Surrogate-model predictions

{"formula": "tetragonal CuAu(001) on hexagonal Co(10-10)", "xc": "ML-r2SCAN+rVV10", "work per unit area to separate the interface into two free surfaces [J m⁻²]": 3.32}
{"formula": "Pm-3m LaZn(100) on I4/mmm TiAl3(101)", "xc": "ML-r2SCAN+rVV10", "work per unit area to separate the interface into two free surfaces [J m⁻²]": 2.96}
{"formula": "cubic TiC(100) on orthorhombic Nb3B4(001)", "xc": "ML-r2SCAN+rVV10", "work per unit area to separate the interface into two free surfaces [J m⁻²]": 3.5}
{"formula": "cuprite Cu2O(110) on tetragonal Ba2CaWO6(112)", "xc": "ML-r2SCAN+rVV10", "work per unit area to separate the interface into two free surfaces [J m⁻²]": 1.22}
{"formula": "I41md NbP(101) on Fm-3m BaS(100)", "xc": "ML-r2SCAN+rVV10", "remark": "this method failed a lab check: work of separation", "work per unit area to separate the interface into two free surfaces [J m⁻²]": 0.94}
{"formula": "rhombohedral MoB2(10-11) on tetragonal YPO4(110)", "xc": "ML-r2SCAN+rVV10", "remark": "this method failed a lab check: work of separation", "work per unit area to separate the interface into two free surfaces [J m⁻²]": 1.11}
{"formula": "tetragonal HfH2(101) on 4H-CdBr2(0001) [4H polytype]", "xc": "ML-r2SCAN+rVV10", "remark": "this method failed a lab check: work of separation", "work per unit area to separate the interface into two free surfaces [J m⁻²]": 0.27}
{"formula": "P3121 B2O3(01-11) on P63/mmc SrAgP(10-14)", "xc": "ML-r2SCAN+rVV10", "work per unit area to separate the interface into two free surfaces [J m⁻²]": 0.66}
{"formula": "P21/m HfTe3(001) on Fm-3m PbS(100)", "xc": "ML-r2SCAN+rVV10", "remark": "this method failed a lab check: work of separation", "work per unit area to separate the interface into two free surfaces [J m⁻²]": 0.39}
{"formula": "bcc W(110) on tetragonal NbP(001)", "xc": "ML-r2SCAN+rVV10", "work per unit area to separate the interface into two free surfaces [J m⁻²]": 4.9}
{"formula": "P-3m1 Ag2F(10-10) on I4/mmm XeF2(101)", "xc": "ML-r2SCAN+rVV10", "remark": "this method failed a lab check: work of separation", "work per unit area to separate the interface into two free surfaces [J m⁻²]": 0.45}
{"formula": "Fd-3m LiGa(100) on Im-3m Mo(100)", "xc": "ML-r2SCAN+rVV10", "work per unit area to separate the interface into two free surfaces [J m⁻²]": 3.8}
{"formula": "Pnma Cr3C2(100) on I-42d ZnGeAs2(100)", "xc": "ML-r2SCAN+rVV10", "remark": "this method failed a lab check: work of separation", "work per unit area to separate the interface into two free surfaces [J m⁻²]": 2.94}
{"formula": "rhombohedral BaSiF6(10-10) on cubic CaO(100)", "xc": "ML-r2SCAN+rVV10", "work per unit area to separate the interface into two free surfaces [J m⁻²]": 0.37}
{"formula": "cubic ScSe(100) on tetragonal Cu2CdGeSe4(001)", "xc": "ML-r2SCAN+rVV10", "remark": "this method failed a lab check: work of separation", "work per unit area to separate the interface into two free surfaces [J m⁻²]": 0.57}
{"formula": "bcc Ta(100) on tetragonal SrNb4O6(001)", "xc": "ML-r2SCAN+rVV10", "work per unit area to separate the interface into two free surfaces [J m⁻²]": 2.22}
{"formula": "CoAl(110) on WO3(001) (monoclinic tungsten trioxide structure)", "xc": "ML-r2SCAN+rVV10", "remark": "this method failed a lab check: a work of adhesion's change between two substrates", "reversible work per unit area to separate the interface into two free surfaces [J m⁻²]": 1.26}
{"formula": "Pm-3m NdHg(100) on Cmcm TiSi2(021)", "xc": "ML-r2SCAN+rVV10", "work per unit area to separate the interface into two free surfaces [J m⁻²]": 2.76}
{"formula": "bcc V(110) on hexagonal LiO(0001)", "xc": "ML-r2SCAN+rVV10", "remark": "this method failed a lab check: work of separation", "work per unit area to separate the interface into two free surfaces [J m⁻²]": 0.95}
{"formula": "WC-type MoP(10-10) on B2 TiRe(111)", "xc": "ML-r2SCAN+rVV10", "work per unit area to separate the interface into two free surfaces [J m⁻²]": 4.49}
{"formula": "Pnnm InS(100) on Cmc21 SrBi2Ta2O9(100)", "xc": "ML-r2SCAN+rVV10", "work per unit area to separate the interface into two free surfaces [J m⁻²]": 0.42}
{"formula": "cubic ScPt(110) on tetragonal ZnSnAs2(110)", "xc": "ML-r2SCAN+rVV10", "remark": "this method failed a lab check: work of separation", "work per unit area to separate the interface into two free surfaces [J m⁻²]": 1.93}
{"formula": "tetragonal Zr9S2(001) on CaFe2O4-type SrIn2O4(001)", "xc": "ML-r2SCAN+rVV10", "remark": "this method failed a lab check: work of separation", "work per unit area to separate the interface into two free surfaces [J m⁻²]": 3.05}
{"formula": "Pm-3m Ti3InN(111) on P63mc AlN(0001)B", "xc": "ML-r2SCAN+rVV10", "remark": "this method failed a lab check: work of separation", "work per unit area to separate the interface into two free surfaces [J m⁻²]": 3.5}